Machine-learning estimates, not calculations

a Hf₂S(10-10)/Co₂AlSi₂(11-20) stack was studied in ML-estimated r²SCAN+rVV10, where its work of separation (WoS) equals 2.61 J m⁻².